Machine-learning estimates, not calculations

YPt₂ (111)/Sr₃V₂O₈ (0001) stack by ML-estimated r2SCAN+rVV10 (remark: this method failed a lab check: work of separation) => work of separation 2.23 J m⁻²
MgAu (111)/MgBr₂ (0001) stack by ML-estimated r2SCAN+rVV10 (remark: this method failed a lab check: work of separation) => work of separation 0.29 J m⁻²
C2 Ni5Ge3(100) on P42/mnm SnO2(110) by ML-estimated r2SCAN+rVV10 (remark: this method failed a lab check: work of separation) => work of separation 2.05 J m⁻²
V₂AlC (0001)/CuAu (001) stack by ML-estimated r2SCAN+rVV10 => work of separation 4.09 J m⁻²
Pm-3m ScAl3(110) on Fm-3m Au(100) by ML-estimated r2SCAN+rVV10 => work of separation 3.32 J m⁻²
HoAs (100)/Nb (111) stack by ML-estimated r2SCAN+rVV10 => work of separation 2.33 J m⁻²
PdTe (0001)/Mo (110) stack by ML-estimated r2SCAN+rVV10 => work of separation 3.27 J m⁻²
HfIr₃ (111)/Ta (110) stack by ML-estimated r2SCAN+rVV10 => work of separation 5.73 J m⁻²
K₂Pt (111)/InSe (0001) [P6̄m2] stack by ML-estimated r2SCAN+rVV10 => work of separation 0.3 J m⁻²
MoB (001)/Na₂PtO₂ (011) stack by ML-estimated r2SCAN+rVV10 (remark: this method failed a lab check: work of separation) => work of separation 0.88 J m⁻²
TiAl(101) on SiO2(001) (α-cristobalite structure) by ML-estimated r2SCAN+rVV10 (remark: this method failed a lab check: a work of adhesion's change between two substrates) => work of separation 2.42 J m⁻²
Cu₃Au (111)/TlBiTe₂ (011̄2) stack by ML-estimated r2SCAN+rVV10 (remark: this method failed a lab check: work of separation) => work of separation 1.26 J m⁻²
CuAu (110)/ZnSiO₃ (100) stack by ML-estimated r2SCAN+rVV10 (remark: this method failed a lab check: work of separation) => work of separation 1.21 J m⁻²
HfC (100)/TlInSe₂ (100) stack by ML-estimated r2SCAN+rVV10 (remark: this method failed a lab check: work of separation) => work of separation 0.58 J m⁻²
P4/mmm FeNi(001) on P-62m Pd2Si(10-10) by ML-estimated r2SCAN+rVV10 => work of separation 3.8 J m⁻²
Fd-3m LaNi2(110) on P42/nmc HfO2(001) by ML-estimated r2SCAN+rVV10 (remark: this method failed a lab check: work of separation) => work of separation 1.69 J m⁻²
PdHg (111)/Cr₃Si (100) stack by ML-estimated r2SCAN+rVV10 => work of separation 3.18 J m⁻²
Cmcm TaB(111) on Pa-3 PdSb2(111) by ML-estimated r2SCAN+rVV10 => work of separation 2.96 J m⁻²
NbP (001)/Fe₂B (001) stack by ML-estimated r2SCAN+rVV10 => work of separation 4.76 J m⁻²
cubic TaN (100)/DyH₂ (111) stack by ML-estimated r2SCAN+rVV10 => work of separation 2.22 J m⁻²
Pm-3m TiRe(110) on Cmce CoGe2(201) by ML-estimated r2SCAN+rVV10 => work of separation 4.38 J m⁻²
Ta (100)/Li₂O (111) stack by ML-estimated r2SCAN+rVV10 (remark: this method failed a lab check: work of separation) => work of separation 1.05 J m⁻²
NdCd (100)/hexagonal La (0001) stack by ML-estimated r2SCAN+rVV10 => work of separation 1.87 J m⁻²
NdSe (100)/TiS₂ (0001) stack by ML-estimated r2SCAN+rVV10 (remark: this method failed a lab check: work of separation) => work of separation 1.6 J m⁻²